Estimates, from a fitted model

# ML-estimated bandgap [eV]; ML-estimated total thermal conductivity [W/(m K)]
K0.02Na0.98CdP: 1.13, 2.11
Rb2LiSbS4: 2.70, 0.93
RbSmSiO4: 6.41, 1.57
SnP2: 0.88, 15.0
Eu3Sb2S8: 1.35, 1.16
Ba2CsAs3O10: 4.69, 1.38
CsEuH3: 2.18, 2.51
K2LaF5: 9.31, 1.87
Dy1.2Gd0.8Ti2O7: 3.70, 1.54
BaMgCo4O8: 1.32, 4.15
SrCdGeSe4 (Ama2): 2.48, 0.77
Zr0.003Ti0.002Ge0.98Te: 0.65, 1.79
InHgSe3: 1.45, 0.78
CsMgP: 1.78, 2.66
La1.88Nd0.12SiSeTe4: 0.97, 0.73
Cs0.5Rb0.5LaS2O8: 7.38, 1.98